Machine-learning estimates for known or invented materials (not first-principles results):

Crystal, Functional, Remark, Electron barrier [eV]
Pm-3m Ti3AlN(100) on P63mc GaN(11-20), ML-r2SCAN+rVV10 with HSE06 band edges, this method failed a lab check, 0.81
C2/m Ni3Sn4(001) on I4/mmm Ba3In2O6(001), ML-r2SCAN+rVV10 with HSE06 band edges, this method failed a lab check, -0.28
Cmcm Pd3Te2(010) on Fm-3m SrSe(100), ML-r2SCAN+rVV10 with HSE06 band edges, this method failed a lab check, 1.51
Ni₃Sn₄(100) on top of SrS(100), ML-r2SCAN+rVV10 with HSE06 band edges, this method failed a lab check, 1.07